# Values estimated by a neural network for possibly hypothetical materials (not simulated directly)

We ran ML-r²SCAN+rVV10 on Cu3Au(111) deposited on Ga2O3(100) (β-gallia structure) (remark: this method failed a lab check) and found that its work of separation is 0.75 J/m².

We ran ML-r²SCAN on Os3RuTi4 (space group #166) and found that its shear modulus is 136 GPa.